Machine-learning estimates, not calculations

Formula, Method, Remark, Ideal work of separation [J/m²]
Pmmn Cu3Ge(001) on P21/c Pd7Se2(001), ML-r2SCAN+rVV10, -, 2.52
Ba5Nb4O15(0001) [P-3m1] on a FeSe2(001) [Pnnm] substrate, ML-r2SCAN+rVV10, -, 0.53
YCu5(0001) [P6/mmm] on a Na3P(0001) [P6_3/mmc] substrate, ML-r2SCAN+rVV10, this method failed a lab check: work of separation, 1.36
MoSi2(101) [I4/mmm] on a ThOTe(001) [P4/nmm] substrate, ML-r2SCAN+rVV10, this method failed a lab check: work of separation, 0.76